Surrogate-model predictions

At the ML-predicted r2SCAN+rVV10 level, Pnma PdSi(101)/Pm-3m NdHg(110) shows a work of separation of 2.29 J m-2.

According to ML-predicted r2SCAN+rVV10, R-3m Bi4Te3(10-14)/P-31m Li2ZrF6(10-10) has a work of separation of 0.23 J m-2.

According to ML-predicted r2SCAN+rVV10, Im-3m Cs(111)/Pm-3m TiRu(110) has a work of separation of 0.98 J m-2.

At the ML-predicted r2SCAN+rVV10 level, I4/mcm W2B(001) on Pm-3m YMg(110) shows a work of separation of 3.39 J m-2.

At the ML-predicted r2SCAN+rVV10 level, P63/mmc Tb(0001)/Pm-3n Nb3Au(111) shows a work of separation of 3.35 J m-2.

According to ML-predicted r2SCAN+rVV10, MoN(0001) with a Cu3Au(111) overlayer (remark: this method has passed no lab check, and failed one on pairs that react) has a work of separation of 2.25 J m-2.

At the ML-predicted r2SCAN+rVV10 level, P-3m1 Ta2C(01-11)/P42/mnm MgF2(101) (remark: this method failed a lab check: work of separation) shows a work of separation of 1.05 J m-2.

According to ML-predicted r2SCAN+rVV10, Al2SiO5(001) with a Hf(0001) overlayer (remark: this method failed a lab check: a work of adhesion's change between two substrates) has a work of separation of 2.04 J m-2.

At the ML-predicted r2SCAN+rVV10 level, Fm-3m Au(100) on I-4 BPO4(100) (remark: this method failed a lab check: work of separation) shows a work of separation of 0.3 J m-2.

At the ML-predicted r2SCAN+rVV10 level, I4/m Nb4N5(001)/Ibam Ba2ZnSb2(010) (remark: this method failed a lab check: work of separation) shows a work of separation of 1.24 J m-2.

According to ML-predicted r2SCAN+rVV10, Cmcm TaB(010)/Fd-3m Si(110) (remark: this method failed a lab check: work of separation) has a work of separation of 4.53 J m-2.

According to ML-predicted r2SCAN+rVV10, I-42d AgGaS2(101)/P4/nmm AgLaOS(001) has a work of separation of 1.17 J m-2.